RbAlF4 [P4/mmm]
functional: ML-r²SCAN shifted to the HSE06 gap
long-wavelength birefringence: 0.007

Cs2TlPb2Br7 [I4/mmm]
functional: ML-r²SCAN+rVV10 shifted to the HSE06 gap
long-wavelength birefringence: 0.06

C<sub>28</sub>H<sub>22</sub>K<sub>2</sub>F<sub>2</sub>O<sub>8</sub> [P-1]
functional: ML-r²SCAN+rVV10 shifted to the HSE06 gap
long-wavelength birefringence: 0.3

CsAl(NH<sub>2</sub>)<sub>4</sub> [C2/c]
functional: ML-r²SCAN shifted to the HSE06 gap
long-wavelength birefringence: 0.03

Fr<sub>4</sub>Rb<sub>3</sub>KF<sub>8</sub> [R-3m]
functional: ML-r²SCAN+rVV10 shifted to the HSE06 gap
long-wavelength birefringence: 0.0023

SnSCl [Immm]
functional: ML-r²SCAN+rVV10 shifted to the HSE06 gap
long-wavelength birefringence: 0.3

CaCr9Cu2As9O39 [Pna21]
functional: ML-r²SCAN+U shifted to the HSE06 gap
long-wavelength birefringence: 0.05

Ra<sub>5</sub>Si<sub>2</sub>O<sub>8</sub>F<sub>2</sub> [Ima2]
functional: ML-r²SCAN shifted to the HSE06 gap
long-wavelength birefringence: 0.008

La<sub>2</sub>CePr<sub>2</sub>N<sub>4</sub>O<sub>2</sub> [R3]
functional: ML-r²SCAN shifted to the HSE06 gap
long-wavelength birefringence: 0.09

Mn<sub>2</sub>Cu<sub>4</sub>Sn<sub>2</sub>Se<sub>7</sub>S [Pmn2<sub>1</sub>]
functional: ML-r²SCAN shifted to the HSE06 gap
long-wavelength birefringence: 0.15

Ta<sub>4</sub>Mn<sub>7</sub>BeO<sub>18</sub> [Cc]
functional: ML-r²SCAN+U shifted to the HSE06 gap
long-wavelength birefringence: 0.04

NaGe<sub>3</sub>N<sub>4</sub> [Aea2]
functional: ML-r²SCAN+rVV10 shifted to the HSE06 gap
long-wavelength birefringence: 0.07

C<sub>20</sub>H<sub>28</sub>NiNa<sub>2</sub>O<sub>26</sub> [C2/m]
functional: ML-r²SCAN+U+rVV10 shifted to the HSE06 gap
long-wavelength birefringence: 0.3

PrSmBiTe2RhO12 [P-1]
functional: ML-r²SCAN shifted to the HSE06 gap
long-wavelength birefringence: 0.08

FrLiPtF6 [P312]
functional: ML-r²SCAN shifted to the HSE06 gap with spin–orbit coupling
long-wavelength birefringence: 0.011

KNaNd2Mo4O16 [C2/c]
functional: ML-r²SCAN shifted to the HSE06 gap
long-wavelength birefringence: 0.04

Hg<sub>2</sub>BeGeSe<sub>4</sub> [I-4]
functional: ML-r²SCAN shifted to the HSE06 gap
long-wavelength birefringence: 0.21

CdMnCl<sub>6</sub> [R-3m]
functional: ML-r²SCAN+U+rVV10 shifted to the HSE06 gap
long-wavelength birefringence: 0.06

Mg(HF)<sub>2</sub>(PF<sub>6</sub>)<sub>2</sub> [Immm]
functional: ML-r²SCAN+rVV10 shifted to the HSE06 gap
long-wavelength birefringence: 0.016

HgGa<sub>4</sub>As<sub>4</sub>Se [R3m]
functional: ML-r²SCAN+rVV10 shifted to the HSE06 gap
long-wavelength birefringence: 0.09

NaMnGe<sub>2</sub>S<sub>6</sub> [C2/c]
functional: ML-r²SCAN+U shifted to the HSE06 gap
long-wavelength birefringence: 0.3

Li<sub>2</sub>ScYS<sub>4</sub> [P2/m]
functional: ML-r²SCAN shifted to the HSE06 gap
long-wavelength birefringence: 0.12

ZnFe<sub>2</sub>S<sub>4</sub> [I-4]
functional: ML-r²SCAN shifted to the HSE06 gap
long-wavelength birefringence: 0.07

La2Tl3In5Te6S6 [P-1]
functional: ML-r²SCAN+rVV10 shifted to the HSE06 gap
long-wavelength birefringence: 0.12

HgScAlSiO<sub>6</sub> [C2]
functional: ML-r²SCAN shifted to the HSE06 gap
long-wavelength birefringence: 0.10

C<sub>9</sub>H<sub>3</sub>N<sub>3</sub> [C2/c]
functional: ML-r²SCAN+rVV10 shifted to the HSE06 gap
long-wavelength birefringence: 0.5

Fr<sub>2</sub>RbBi<sub>2</sub>Br<sub>9</sub> [P321]
functional: ML-r²SCAN shifted to the HSE06 gap with spin–orbit coupling
long-wavelength birefringence: 0.005

AgGaSe<sub>2</sub> [I-42d]
functional: ML-r²SCAN shifted to the HSE06 gap
long-wavelength birefringence: 0.025

ZnRh<sub>2</sub>RuO<sub>6</sub> [R3]
functional: ML-r²SCAN shifted to the HSE06 gap
long-wavelength birefringence: 0.12

KScCr<sub>2</sub>O<sub>8</sub> [P-3m1]
functional: ML-r²SCAN shifted to the HSE06 gap
long-wavelength birefringence: 0.024

CaTa<sub>2</sub>O<sub>4</sub> [Cmcm]
functional: ML-r²SCAN+U shifted to the HSE06 gap
long-wavelength birefringence: 0.5

monoclinic YbNbO<sub>4</sub>
functional: ML-r²SCAN shifted to the HSE06 gap
long-wavelength birefringence: 0.10